Formula & Functional & Dipole-induced potential shift at the interface [eV] \\
\hline
barium triselenide (100) with an iron platinum (001) overlayer & ML-r2SCAN+rVV10 & -0.63 \\